compound  space group  case  functional  remark  result
CsGa2Cl7  Pna2_1  -  ML-r2SCAN+rVV10  -  vibrational contribution to the free energy at 100 K 22.3 meV/atom
In5Ag2Au3Se10  Pccm  -  ML-r2SCAN+rVV10 shifted to the HSE06 gap  -  optical anisotropy Δn (589 nm) 0.29
KHSO3  P-1  at 300 K  ML-r2SCAN  -  frequency at which the normalised accumulated lattice thermal conductivity reaches 90% 138 cm-1
LaRh2Sb2  C2/m  -  ML-r2SCAN  -  density of electronic states at εF 0.429 per eV per atom
TiN(001)/AlPO4(10−12) stack  -  -  ML-r2SCAN+rVV10  this method failed a lab check  effective work of adhesion min(W_sep, 2γ_metal) 0.57 J m⁻²
ordered LaZn2In1.5Ga0.5  P-4m2  -  ML-r2SCAN  -  minimum plasma energy ħω_p 3.90 eV
Ca3MnCoAg2Sn3  Immm  -  ML-r2SCAN  -  density of electronic states at εF 0.338 per eV per atom
Rb3Sb3O6(BO3)2  P31m  -  ML-r2SCAN  -  energy separation to the next conduction band 2.29 eV